crystal  space group  case  method  remark  result
Au1 C1 Co3 Ni1  P4/mbm  -  ML-GGA-PBEsol  -  resistivity at 300 K 30.1 μΩ cm
Ta56Al44 metallic glass (2.258 g/cc)  -  -  ML-r2SCAN+rVV10  a learned potential made the glass  Young's modulus 164 GPa
amorphous Ni87P13  -  -  ML-r²SCAN  a learned potential made the glass  density 8.51 g/cm³
Ba2 Hf1 O4  Pbca  temperature: 300  ML-r²SCAN  -  mean lattice thermal conductivity with one isotope of each element at 300 K by the Boltzmann equation in r2SCAN 2.33 W/(m K)
B2 C2 Mo3 Ta1  Amm2  -  ML-GGA-PBEsol  -  shear modulus 211 GPa
As2 Te3  R-3m  neutral As-site vacancy (V_As), As-rich  ML-r2SCAN+rVV10  -  defect formation energy 0.67 eV
a-Si30Se70 (at.%)  -  -  ML-r2SCAN with HSE06's shift  a learned potential made the glass; this method failed a lab check  estimated Tauc gap 2.43 eV
Rb2PdI6  Fm-3m  -  ML-r2SCAN+rVV10  -  estimated band gap 0.10 eV
a-(ZnO)0.492(SnO2)0.342(Al2O3)0.07(SiO2)0.096  -  -  ML-r2SCAN+rVV10  a learned potential made the glass  Young's modulus 111 GPa
Bi2 Cl1 Lu1 O4  P4/mmm  -  ML-r2SCAN+U  -  estimated band gap 1.86 eV
Co2 Ni1 Rh3 Ru4 Ti3  P3m1  -  ML-r²SCAN  -  plasma frequency 3.02 eV
R3m GeTe(11-20) on Cmcm Ca3VN3(100), fit 2  -  -  ML-r2SCAN+rVV10  this method failed a lab check  work of separation 0.99 J/m²